formula; theory; remark; ideal work of separation [J/m^2]
rhombohedral GST124(0001) on top of Bi2SeS6(010) [Cmce]; ML-r2SCAN+rVV10; this method failed a lab check; 0.29
R-3m KBiS2(10-14) on Pa-3 MgSe2(110); ML-r2SCAN+rVV10; this method failed a lab check; 0.53
tetragonal tin(101) on top of cubic barium stannate (110); ML-r2SCAN+rVV10; this method failed a lab check; 1.15
cubic yttrium monoselenide (100) on top of tetragonal copper cadmium tin sulfide (001); ML-r2SCAN+rVV10; this method failed a lab check; 1.57
monoclinic CuAl(11-2) on top of cubic thorium monophosphide (100); ML-r2SCAN+rVV10; this method failed a lab check; 1.86
cubic zinc telluride (110) on top of tetragonal calcium molybdate (001); ML-r2SCAN+rVV10; this method failed a lab check; 0.27
monoclinic barium orthotitanate (001) on top of cubic calcium oxide (100); ML-r2SCAN+rVV10; this method failed a lab check; 0.58
cubic tin telluride (100) on top of cubic titanium nitride (100); ML-r2SCAN+rVV10; this method failed a lab check; 0.77
cubic MgAg(110) on top of cubic lanthanum aluminate (110); ML-r2SCAN+rVV10; this method failed a lab check; 1.27
tetragonal Zr9S2(001) on top of tetragonal silver zinc tin sulfide (001); ML-r2SCAN+rVV10; this method failed a lab check; 3.48
Fm-3m NaBr(100) on P42/nmc ZrO2(001); ML-r2SCAN+rVV10; this method failed a lab check; 0.40
trigonal magnesium chloride (0001) on top of cubic copper(111), coincidence cell 3; ML-r2SCAN+rVV10; this method failed a lab check; 0.37
Fm-3m NdN(100) on I-42m Zr3GeO8(001); ML-r2SCAN+rVV10; this method failed a lab check; 1.48
P63mc CdSe(11-20) on I4/mmm Sr2TiO4(001); ML-r2SCAN+rVV10; this method failed a lab check; 0.61
cubic ceria(110) on top of cubic silicon(110); ML-r2SCAN+rVV10; this method failed a lab check; 2.42
hexagonal niobium diselenide (0001) on top of orthorhombic FeAl6(001); ML-r2SCAN+rVV10; this method failed a lab check; 1.40
cubic rubidium fluoride (100) on top of tetragonal rubidium azide (001); ML-r2SCAN+rVV10; this method failed a lab check; 0.26
cubic lanthanum hafnate (110) on top of trigonal tellurium(10-10); ML-r2SCAN+rVV10; this method failed a lab check; 0.31
cubic praseodymium hexaboride (111) on top of hexagonal molybdenum ditelluride (0001); ML-r2SCAN+rVV10; this method failed a lab check; 0.45
orthorhombic silicon diselenide (100) on top of tetragonal Si3Ge(112) [diamond structure (110)]; ML-r2SCAN+rVV10; this method failed a lab check; 0.31
cubic Co2FeAl(110) on top of cubic silver(110); ML-r2SCAN+rVV10; this method failed a lab check; 2.62
R-3m NaYS2(0001) on Pm-3m CsPbF3(110); ML-r2SCAN+rVV10; this method failed a lab check; 0.60
trigonal tellurium(10-10) on top of orthorhombic bismuth indate (100); ML-r2SCAN+rVV10; this method failed a lab check; 0.38
orthorhombic zinc silicon nitride (010) on top of rhombohedral strontium orthovanadate (0001); ML-r2SCAN+rVV10; this method failed a lab check; 1.22